Estimated by a model fitted to DFT

With ML-predicted DFT-HSE06, we obtain for the barium-scandium pair (Ba(Si)–Sc(Si)) in 4H-SiC a binding energy (positive if they attract) (Ba_Si(0) + Sc_Si(-1) → Ba_Si–Sc_Si(-1)) of 0.35 eV.

Calculations on Fe(i) diffusion in aluminum oxide (Al2O3) (space group No. 12) (θ-phase, net charge 0) with ML-estimated DFT-r2SCAN yield a migration barrier of 0.18 eV.

Calculations on Sc on Hf's site next to interstitial Mn in monoclinic HfO2 (space group P21/c) with estimated DFT-HSE06 (remark: shallow levels aren't counted) yield a transition level above valence band (+1/0) of 3.05 eV.